Values estimated by a neural network for real and hypothetical materials (not calculations):

Formula & Space group & Theory & Result \\
\hline
Nb$_3$Al$_{10}$Pd$_4$Ru$_3$ & Pm & ML-DFT-r2SCAN & mean linear thermal expansion at 300 K 8.3 ppm/K \\
magnesium scandium sulfide thiospinel & - & ML-r2SCAN, quasi-harmonic to first order & mean linear thermal expansion at 300 K by r2SCAN 7.5 10⁻⁶/K \\
Ga$_4$Ir$_7$Ge$_6$ & Im-3m & ML-DFT-r2SCAN & mean linear thermal expansion at 300 K 9.8 ppm/K \\
SrHfN2 & P4/nmm & ML-DFT-r2SCAN & mean linear thermal expansion at 300 K 7.5 ppm/K \\
MgPtGa & Pnma & ML-DFT-r2SCAN & mean linear thermal expansion at 300 K 13.4 ppm/K \\
GeSi$_3$N$_4$ & Pm-3m & ML-r2SCAN, quasi-harmonic to first order & mean linear thermal expansion at 300 K by r2SCAN 9.4 10⁻⁶/K \\
NiAl2O4 & Cm & ML-DFT-r2SCAN & mean linear thermal expansion at 300 K 5.8 ppm/K \\
Ag6SnSb & P-6m2 & ML-r2SCAN, quasi-harmonic to first order & mean linear thermal expansion at 300 K by r2SCAN 23.8 10⁻⁶/K \\